formula; space group; theory; highest longitudinal phonon frequency at gamma [cm-1]
Al3Be2Li9F22; #14; ML-r2SCAN; 907
GaMn2BO10; #1; ML-r²SCAN+U+rVV10; 1283
Bi3PrSe6; #11; ML-r²SCAN+rVV10; 197
AuAgTl2Cl6; #139; ML-r²SCAN+rVV10; 347
Cs2CdF2Cl2; I4/mmm; ML-r²SCAN+rVV10; 357
potassium nitrate; #161; ML-r2SCAN; 1470
SnSbS4F; #62; ML-r2SCAN; 451
K6Ge5I6F10; #12; ML-r²SCAN+rVV10; 567
LaY3Ta4O16; C222; ML-r2SCAN; 854
Tl2GeS3; #36; ML-r2SCAN; 426
Y2Rb3Br9; #167; ML-r²SCAN+rVV10; 252
SrNa6I8; #225; ML-r²SCAN+rVV10; 177
Mn2SrAs2; #62; ML-r²SCAN+rVV10; 258
Fe3BiO6; R-3; ML-r²SCAN+U; 670
zinc metasilicate; #148; ML-r2SCAN; 888
CaClF; P4/nmm; ML-r2SCAN; 439